Surrogate-model predictions

1. HfO2 (Pca21), Ti on Hf's site next to interstitial Na: estimated DFT-HSE06 pairing energy (> 0 is attractive) for Ti_{Hf}^-1 + Na_{i}^+1 -> (Ti_{Hf}–Na_{i})^0 0.64 eV